Surrogate-model predictions

| formula | space group | case | method | result |
|---|---|---|---|---|
| β-Ga2O3 | C2/m | Nb on Ga's site next to Si on Ga's site | ML-HSE | association energy (Fermi energy at the conduction band edge, > 0 is attractive) 0.01 eV |
| zinc blende ZnSe | - | oxygen-on-selenium substitution paired with a gallium-on-selenium substitution (O(Se)–Ga(Se)) | ML-predicted HSE | association energy (Ga(Se)^{×} + O(Se)^{×} ⇌ (Ga(Se)-O(Se))^{×}, > 0 is attractive) 0.36 eV |
| theta-Al2O3 | C2/m | C on O's site next to W on Al's site | surrogate HSE | association energy (C(O)^{•••} + W(Al)^{•••} ⇌ (C(O)-W(Al))^{••••••}, > 0 is attractive) -2.71 eV |
| orthorhombic disilicon dinitride oxide | Cmc21 | hydrogen interstitial paired with a vacant nitrogen site (H(i)–Vac(N)) | surrogate HSE | association energy (Vac(N)^{•} + H(i)^{•} ⇌ (Vac(N)-H(i))^{••}, > 0 is attractive) 0.3 eV |